These calculated values have been blurred a little, so none is exact

Task: estimate the approximate HSE06 result for an Ag atom occupying a Si site in Si-I.
Answer: location of ε(+1/0) above the valence band edge 0.49 eV

Q: What does approximate HSE06 give for the 1NN complex of Ga at a site normally held by As with O occupying one As site in cubic GaAs (remark: at or just beyond a band edge in HSE06)?
A: The transition level above valence band (+2/+1) is 0.4 eV.

Q: What does approximate HSE06 give for a nearest-neighbor pair of a H interstitial and W at a Hf site in monoclinic HfO2 [P21/c]?
A: The transition level above valence band (0/-1) is 4.63 eV.

Task: estimate the approximate HSE06 result for substitutional N on the O sublattice in β-Ga2O3.
Answer: ε(+1/0) − E_V 1.77 eV

Q: What does approximate HSE06 give for interstitial hydrogen beside aluminum in place of one yttrium atom in bixbyite Y2O3?
A: The +2/+1 thermodynamic level (from VBM) is 0.57 eV.

Task: estimate the approximate HSE06 result for Cl on O's site next to Mg on Al's site in α-Al2O3.
Answer: transition level for +2/0 relative to the VBM 0.37 eV

Task: estimate the approximate HSE06 result for a nearest-neighbor pair of interstitial nitrogen and a hafnium atom occupying an aluminum site in wurtzite AlN.
Answer: position of the +1/0 level above the VBM 2.17 eV

Q: What does approximate HSE06 give for Ga at a site normally held by Hf adjacent to the Ti-on-Hf substitution in HfZrO4 [Pc] (an ordered alloy) (remark: the host may rearrange around Ga_Hf–Ti_Hf(+1))?
A: The ε(+1/0) above the valence band maximum is 0.59 eV.

Task: estimate the approximate HSE06 result for a Si_Ga substitution beside a Ca atom occupying a Ga site in wurtzite GaN [P63mc].
Answer: ε(+1/0) − E_V 0.01 eV

Q: What does approximate HSE06 give for Be substituting for In immediately neighbouring a vacant In site in zinc-blende InP (remark: Be_In–v_In(0) can rearrange into a lower defect; the host may rearrange around Be_In–v_In(0); Be_In–v_In can rearrange into a lower defect)?
A: The position of the 0/-3 level above the VBM is 1.12 eV.

Task: estimate the approximate HSE06 result for a nearest-neighbor pair of a vacant Si site and N at a C site in 4H-SiC (remark: N_C–v_Si can rearrange into a lower defect).
Answer: 0/-1 ionization level above the VBM 1.17 eV